Approximate values from a learned model for possibly hypothetical materials (not first-principles results)

| formula | symmetry | case | theory | remark | result |
|---|---|---|---|---|---|
| Ag3ReBr2Cl6 | C2/m, No. 12 | - | ML-HSE06 | - | estimated energy gap 0.00 eV |
| Li2WO4 | C2/m, No. 12 | missing W atom | ML-r2SCAN with HSE06 band edges | further charges may be stable | charge-state transition level (-1/0) referenced to the VBM 2.49 eV |
| SrPdAl5 | P4/mmm | - | ML-r2SCAN | - | intrinsic resistivity at 300 K 13.6 uOhm cm |
| FrLaTl2Cl6 | R3, No. 146 | - | ML-r2SCAN+rVV10 | - | estimated energy gap 4.41 eV |
| Nb3Te4 | P63/m | (10-11) surface | ML-r2SCAN | - | surface energy γ 0.57 J m⁻² |
| Pm-3m TiTc(111)/F-43m CdSe(110) Schottky contact, lattice match 2 | - | - | ML-r2SCAN+rVV10 with HSE06 band edges | this method failed a lab check | φBn -0.25 eV |
| Pd2AuSn | P4/nmm, No. 129 | - | ML-r2SCAN | - | estimated energy gap 0.00 eV |
| CoCuZnSi | F-43m, No. 216 | - | ML-r2SCAN | - | E_f -0.04 eV/atom |
| I4/mmm In(001)/Fm-3m PbTe(100) junction | - | - | ML-r2SCAN+rVV10 | this method failed a lab check | work of separation 0.55 J m⁻² |
| CsRbSiO3 | I-43m | - | ML-r2SCAN+rVV10 | - | B0 45.7 GPa |
| La3Cu3Bi4 | I-43d, No. 220 | Pb substituting for Bi | ML-r2SCAN+rVV10 with HSE06 band edges | further charges may be stable | charge-state transition level (-1/0) referenced to the VBM 0.00 eV |
| Li5Al3B2Se10 | I-4, No. 82 | - | ML-B3LYP | - | ε(0) 7.1 |
| BeAl4Cd4Te6O5 | I-4, No. 82 | Cd interstitial | ML-HSE06 | further charges may be stable | charge-state transition level (0/+1) referenced to the VBM 1.54 eV |
| YSn3 on diamond(001) | - | - | ML-r2SCAN with HSE06 band edges | this method failed a lab check | φBn 4.45 eV |
| C12H13BrO2 | C2, No. 5 | Br and H on each other's sites, charge: 0 | ML-r2SCAN+rVV10 | - | ΔE for site exchange of a nearby atom pair 2.49 eV |
| Li4Mg3Si2N6(111) | C2/m, No. 12 | - | ML-r2SCAN | - | surface energy γ 1.14 J m⁻² |